Machine-learning estimates (not simulated directly):

[ML-r2SCAN+rVV10] amorphous 39.7Al₂O₃–42.6SiO₂–15.6MgO–2.1Ga₂O₃ (mol%) (remark: a learned potential made the glass): Young's modulus = 115 GPa
[ML-DFT (r2SCAN)] Ni₈₃Hf₁₇ metallic glass (remark: a learned potential made the glass; the modulus is about 15% above a fully relaxed glass's): Young's modulus = 126 GPa
[ML-r2SCAN+rVV10] a-As₃₅Ge₁₃Se₄₁Ga₁₁ (remark: a learned potential made the glass): Young's modulus = 25.9 GPa
[ML-r2SCAN+rVV10] a-As₉Nb₃₀Se₆₁ (remark: a learned potential made the glass): Young's modulus = 35.6 GPa
[ML-r2SCAN+rVV10] amorphous Sn20Se55S25 (remark: a learned potential made the glass): Young's modulus = 15.6 GPa
[ML-r2SCAN+rVV10] amorphous W92Zr8 oxynitride with 50% N (remark: a learned potential made the glass): Young's modulus = 108 GPa
[ML-r2SCAN+rVV10] a-Mo₆₃Si₂₂H₁₅ (mass density 2.324 g cm⁻³) (remark: a learned potential made the glass): Young's modulus = 208 GPa
[ML-r2SCAN+rVV10] amorphous Y40S25Te27Se8 (remark: a learned potential made the glass): Young's modulus = 48.0 GPa